Estimated by a model fitted to DFT

Formula & Functional & Interface separation energy [J/m²] \\
\hline
α-Pt2Si(101) covered by hexagonal VB2(10-11) & ML-predicted r2SCAN+rVV10 & 2.45 \\